Estimates, from a fitted model

Table. ML-estimated band gap [eV].
K0.78Li1.22S, 3.94
ZnGe<sub>2</sub>B<sub>2</sub>S<sub>6</sub>, 2.53
Cs3Ta2AsSe11, 1.48
AsP<sub>4</sub>Se<sub>8</sub>, 2.07
InTe<sub>0.2</sub>Se<sub>0.8</sub>, 1.11
lithium iron oxide LiFe<sub>3</sub>O<sub>5</sub>, 1.91
HoMnN<sub>0.45</sub>O<sub>2.55</sub>, 2.02
Tb2K2Ti3O10, 3.32
ErAsO<sub>4</sub>, 5.82
C4H19Cs19Hg7N4O19, 2.90
Na<sub>2</sub>Hg(SnS<sub>3</sub>)<sub>2</sub>, 2.57
Se<sub>11</sub>Sb<sub>8</sub>Cl<sub>2</sub>, 1.28
Li<sub>3</sub>In<sub>15</sub>Ge<sub>2</sub>Te<sub>24</sub>Se<sub>4</sub>, 1.04
BaZn2P1.4As0.6, 0.55
Ni<sub>2</sub>P<sub>3</sub>Br, 1.07
SnSe0.8Te0.2, 0.54
Ba3PrGa2ClO7, 4.41
B0.15As7.85S8.1, 2.32
strontium thulium oxide Sr<sub>3</sub>Tm<sub>4</sub>O<sub>9</sub>, 5.57
Cs3Sb0.12Bi1.88Cl9 (space group P321), 3.04
Zn<sub>3</sub>SeS<sub>2</sub> (space group P6<sub>3</sub>mc), 3.20
KZn₄As₃, 0.93
Rb<sub>2</sub>SiPtI<sub>6</sub>Br<sub>4</sub>, 1.48
scandium palladium nickel antimonide ScPd<sub>0.19</sub>Ni<sub>0.81</sub>Sb, 0.22